## orthorhombic CaFe₃O₆ (space group Cmc2₁)
ML-HSE06 results
estimated band gap: 1.74 eV

## orthorhombic Ag₂O₇Ru₂ (space group Imma)
ML-HSE06 results
estimated band gap: 0.00 eV